Estimates for ideal, clean interfaces

With ML-predicted r2SCAN+rVV10, we obtain for SiC (110) [F-43m] on top of Ba2BiSbO6 (11-20) a work of separation of 2.08 J/m². Calculations on Th (111) on top of Ti5Si3 (0001) with ML-predicted r2SCAN+rVV10 yield a work of separation of 2.75 J/m². With ML-predicted r2SCAN+rVV10, we obtain for SiC (110) [F-43m] on top of CsF (100) a work of separation of 0.86 J/m². With ML-predicted r2SCAN+rVV10, we obtain for NbSi2 (10-10) on top of Bi2MgO6 (100) (remark: this method failed a lab check: work of separation) a work of separation of 4.59 J/m². Calculations on CoAl (110) on a MoB (110) substrate with ML-predicted r2SCAN+rVV10 (remark: this method has passed no lab check, and failed one on pairs that react) yield a work of separation of 4.02 J/m². Calculations on Fm-3m Au(111) on Pna21 LiB3O5(210) with ML-predicted r2SCAN+rVV10 (remark: this method failed a lab check: work of separation) yield a work of separation of 0.49 J/m². With ML-predicted r2SCAN+rVV10, we obtain for P21/m TaS3(10-1) on R-3m Th3N4(0001) (remark: this method failed a lab check: work of separation) a work of separation of 0.61 J/m². Calculations on Pmc21 AlGaN2(110) [wurtzite (10-10)] on R-3m KErTe2(10-14) with ML-predicted r2SCAN+rVV10 yield a work of separation of 1 J/m². With ML-predicted r2SCAN+rVV10, we obtain for LaRh2 (110) on top of HoHg (110) a work of separation of 3.07 J/m². Calculations on LaCu2 (10-11) on top of Ir2Si (100) with ML-predicted r2SCAN+rVV10 yield a work of separation of 3.48 J/m². Calculations on Pd2Si (0001) on top of Zr2InN (0001) with ML-predicted r2SCAN+rVV10 yield a work of separation of 4.36 J/m². Calculations on P6422 TaSi2(10-10) on Fm-3m Rh2P(100) with ML-predicted r2SCAN+rVV10 yield a work of separation of 5.22 J/m². With ML-predicted r2SCAN+rVV10, we obtain for Im-3m Fe(100) on Pnma LaLuO3(001) (remark: this method failed a lab check: work of separation) a work of separation of 1.6 J/m². Calculations on TaRu (101) on top of β-Co (100) with ML-predicted r2SCAN+rVV10 yield a work of separation of 4.99 J/m². Calculations on Y2C3 (110) on top of AgInS2 (110) with ML-predicted r2SCAN+rVV10 (remark: this method failed a lab check: work of separation) yield a work of separation of 2.04 J/m². Calculations on orthorhombic perovskite BaTiO3 (100) on top of Rb2CaH4 (001) with ML-predicted r2SCAN+rVV10 yield a work of separation of 0.7 J/m². Calculations on monoclinic MoO2 (010) on top of ilmenite-type CaSnO3 (0001) with ML-predicted r2SCAN+rVV10 (remark: this method failed a lab check: work of separation) yield a work of separation of 0.9 J/m². With ML-predicted r2SCAN+rVV10, we obtain for CuZn (110) on a V-terminated V3Si (111) substrate (remark: this method has passed no lab check, and failed one on pairs that react) a work of separation of 3.61 J/m². With ML-predicted r2SCAN+rVV10, we obtain for FeNi (001) on top of PtSb (10-10) a work of separation of 2.68 J/m². With ML-predicted r2SCAN+rVV10, we obtain for La10Si8O3 (10-10) on top of Nb2O5 (100) (remark: this method failed a lab check: work of separation) a work of separation of 1.8 J/m². Calculations on SrHg (110) on top of hexagonal YSi2 (10-11) with ML-predicted r2SCAN+rVV10 yield a work of separation of 1.41 J/m². With ML-predicted r2SCAN+rVV10, we obtain for Ag3PS4 (010) on top of NdNbO4 (22-1) a work of separation of 0.77 J/m². Calculations on V3B2 (201) on top of YB6 (110) with ML-predicted r2SCAN+rVV10 yield a work of separation of 4 J/m². With ML-predicted r2SCAN+rVV10, we obtain for R3m Ga3PO7(11-20) on I4/mmm Ca4Bi2O(001) a work of separation of 2.02 J/m².